ML-r2SCAN meta-GGA gives amorphous silicon yttrium lanthanum oxynitride (Si0.5Y0.39La0.11O1.295N0.304) (remark: a learned potential made the glass) a per-atom formation energy of -3.00 eV/atom.